| formula | theory | remark | separation work [J/m2] |
|---|---|---|---|
| hexagonal LaSeF(10-10)/cubic SrS(100) | ML-r2SCAN+rVV10 | this method failed a lab check | 0.51 |